{"compound": "Ti2Zn3Ag6Pd3S16", "space_group": "C2, No. 5", "method": "ML-r²SCAN", "mean electron mass [m_e]": 0.96}
{"compound": "Tl3Sc2USe6", "space_group": "C2/m", "method": "ML-r2SCAN+rVV10", "mean electron mass [m_e]": 1.06}
{"compound": "Si11H10Cl2SbIN2S2", "space_group": "P-1, No. 2", "method": "ML-r2SCAN+rVV10", "mean electron mass [m_e]": 1.80}
{"compound": "Se2O6Sb2F2", "space_group": "P212121, No. 19", "method": "ML-r2SCAN+rVV10", "mean electron mass [m_e]": 1.84}